crystal & symmetry & functional & formation energy from the elements [eV per atom] \\
\hline
Ga$_{2}$V$_{5}$C$_{3}$ & R$\bar{3}$m, #166 & ML-DFT-LDA & -0.63 \\
Lu$_{3}$CaGe$_{4}$ & P2/c, #13 & ML-r2SCAN meta-GGA & -0.82 \\